Surrogate-model predictions

1. YCo5(0001) [P6/mmm]/CsAu(110) [Pm-3m] interface: estimated r2SCAN+rVV10 (remark: this method failed a lab check: work of separation) interfacial work of separation 1.49 J/m²
2. P21/m ZrTe3(001) on I41/amd Sn(100): estimated r2SCAN+rVV10 interfacial work of separation 0.54 J/m²
3. LiF(100) [Fm-3m]/KDyS2(10-14) [R-3m] interface: estimated r2SCAN+rVV10 interfacial work of separation 0.48 J/m²
4. ScSb(100) [Fm-3m]/PdSi(101) [Pnma] interface: estimated r2SCAN+rVV10 interfacial work of separation 1.69 J/m²
5. Ca(100) [Fm-3m]/NbRu(111) [P4/mmm] interface: estimated r2SCAN+rVV10 interfacial work of separation 2.94 J/m²
6. ZrO2(100) [Pca2_1]/K3OI(100) [Pm-3m] interface: estimated r2SCAN+rVV10 interfacial work of separation 2.03 J/m²
7. V3Si(100) [Pm-3n]/BaSnO3(100) [Pm-3m] interface: estimated r2SCAN+rVV10 (remark: this method failed a lab check: work of separation) interfacial work of separation 2.82 J/m²
8. WB2(0001) [P6_3/mmc]/CaF2(111) [Fm-3m] interface: estimated r2SCAN+rVV10 (remark: this method failed a lab check: work of separation) interfacial work of separation 0.56 J/m²